# Approximate values from a learned model

[ML-r2SCAN on a learned potential's paths] chalcopyrite magnesium germanium arsenide, magnesium interstitial migration, ion charge: 2, path: the easiest: activation barrier for hopping = 0.4 eV
[ML-r2SCAN on a learned potential's paths] LaSi [P3], Si migration by the interstitial mechanism, path: the easiest: activation barrier for hopping = 0.8 eV
[ML-r2SCAN+rVV10 on a learned potential's paths] CdGa2GeAs4 [I-42m], vacancy-mediated cadmium self-diffusion, ion charge: 2, path: the easiest: activation barrier for hopping = 1.7 eV
[ML-HSE06 on a learned potential's paths] Al6O8(O2) [P-1], Al migration by the interstitial mechanism, charge: 2, path: the easiest: activation barrier for hopping = 1.6 eV
[ML-r2SCAN on a learned potential's paths] Y3Al2Ge4 [C2/m], germanium interstitial migration, path: the easiest: activation barrier for hopping = 0.5 eV
[ML-HSE06 on a learned potential's paths] Si15O8N14 [Cmc2_1], vacancy-mediated nitrogen self-diffusion, ion charge: 2, path: the easiest: activation barrier for hopping = 2.1 eV
[ML-r2SCAN on a learned potential's paths] TaTi21Co2Pt24 [C2/m], Pt migration by the interstitial mechanism, path: the easiest: activation barrier for hopping = 0.8 eV
[ML-r2SCAN on a learned potential's paths] ScSbN [C2/m], vacancy-mediated nitrogen self-diffusion, path: the easiest: activation barrier for hopping = 1.2 eV